Machine-learning estimates, not calculations

Crystal  Theory  Remark  Ideal work of separation [J m⁻²]
Fd-3m YNi2(100) on Fm-3m Au(111)  surrogate r²SCAN+rVV10  -  3.1
TaSi2(10-10) (P6_422) covered by Pd20Te7(01-12) (R-3)  surrogate r²SCAN+rVV10  -  3.3
AlInP2(100) (P-4m2) [zincblende (110)] covered by LiC(101) (Immm)  surrogate r²SCAN+rVV10  -  0.7
AgAlS2(110) (I-42d) covered by WC(10-11) (P-6m2)  surrogate r²SCAN+rVV10  this method failed a lab check: work of separation  2.1
BaF2(111) (Fm-3m) covered by BaAg5(0001) (P6/mmm)  surrogate r²SCAN+rVV10  this method failed a lab check: work of separation  0.5
ZnGa2O4(100) (Fd-3m) covered by MnAl(001) (P4/mmm)  surrogate r²SCAN+rVV10  this method failed a lab check: work of separation  3.3
Pnma LaAsTe(101) on P63/mmc SrAgP(10-10)  surrogate r²SCAN+rVV10  -  0.7
KAgO(101) (I4/mmm) covered by Pd2Ge(11-21) (P-62m)  surrogate r²SCAN+rVV10  this method failed a lab check: work of separation  1.3
SrO(100) (Fm-3m) covered by GaF3(01-12) (R-3c)  surrogate r²SCAN+rVV10  -  0.5
K2O(111) (Fm-3m) covered by Ca3Ti2O7(100) (Cmc2_1)  surrogate r²SCAN+rVV10  -  0.6
ZnTe(100) (F-43m) covered by As2O5(100) (P2_12_12_1)  surrogate r²SCAN+rVV10  -  1.7
Nb3Al2C(100) (P4_132) covered by V3Si(100) (Pm-3n)  surrogate r²SCAN+rVV10  -  4.2
HgCdTe2(100) (P-4m2) [zincblende (110)] covered by Ga2AsP(100) (P-4m2) [zincblende (110)]  surrogate r²SCAN+rVV10  -  0.6
P-6m2 WC(10-11) on Pbam Ru5Si3(110)  surrogate r²SCAN+rVV10  -  5
Pbam Ru5Si3(010) on P6/mmm YGa2(10-11)  surrogate r²SCAN+rVV10  -  3.4
Co(100) (Fm-3m) covered by SrMg(110) (Pm-3m)  surrogate r²SCAN+rVV10  -  2.3
Sn2S3(001) (Pnma) covered by Mg3Sb2(0001) (P-3m1)  surrogate r²SCAN+rVV10  -  0.7
Fm-3m Co(100) on I4/mmm OsAl2(001)  surrogate r²SCAN+rVV10  this method failed a lab check: work of separation  3.2
Pm-3m HfIr3(111) on Pm-3m SrMnO3(111)  surrogate r²SCAN+rVV10  this method failed a lab check: work of separation  3
Rb2PtS2(011) (Immm) covered by Ni2B(110) (I4/mcm)  surrogate r²SCAN+rVV10  this method failed a lab check: work of separation  1.3
B6As(01-12) (R-3m) covered by Ca(110) (Fm-3m)  surrogate r²SCAN+rVV10  this method failed a lab check: work of separation  2.3
Ru7B3(10-10) (P6_3mc) covered by MnSb(10-11) (P6_3/mmc)  surrogate r²SCAN+rVV10  -  3.4
TaON(100) (P2_1/c) covered by Ta2N(10-10) (P-31m)  surrogate r²SCAN+rVV10  this method failed a lab check: work of separation  3.1
CuPd(110)/WSi2(101) (molybdenum disilicide structure) interface  surrogate r²SCAN+rVV10  this method has passed no lab check, and failed one on pairs that react  3.9